Machine-learning estimates for known or invented materials

Compound & Theory & Remark & ΦBn [eV] \\
\hline
monolayer arsenene on Pd(100) & ML-r²SCAN+rVV10 with HSE06 band edges & this method failed a lab check & 1.0 \\
monolayer PtS2 on Au(100) & ML-r²SCAN+rVV10 with HSE06 band edges & this method failed a lab check & 0.9 \\